Surrogate-model predictions

CoPt(101)/ZrW2(111) junction by surrogate r²SCAN+rVV10 -> work of separation 5.34 J m-2
Ga(010) on Nb-ended NbB2(0001) (aluminium diboride structure) by surrogate r²SCAN+rVV10 (remark: this method has passed no lab check, and failed one on pairs that react) -> work of separation 3.87 J m-2